Surrogate-model predictions

1. monoclinic hafnium oxide in No. 14, Cu$_\text{i}$-Li$_\text{i}$ associate: surrogate HSE06 hybrid DFT (remark: shallow levels aren't counted) charge-state transition level (+2/0) referenced to the VBM 4.52 eV